formula; space group; functional; remark; μ_0M [T]
FeMoPO7; Cc; ML-r2SCAN+U; -; 0.000
orthorhombic AuCoGa; #74; ML-r2SCAN; -; 0.000
orthorhombic Cd2CoO4; #70; ML-r2SCAN; -; 0.000
monoclinic AlPd2V; #10; ML-r2SCAN; -; 0.002
tetragonal Cr8GdNdNiRh; #81; ML-r2SCAN; 4f moments left out; 0.212
tetragonal Co2MnSb2Ta; #115; ML-r2SCAN; -; 0.413
tetragonal CoSb2Sc6; #132; ML-r2SCAN; -; 0.128
orthorhombic CoH6Na3; #62; ML-r2SCAN; -; 0.008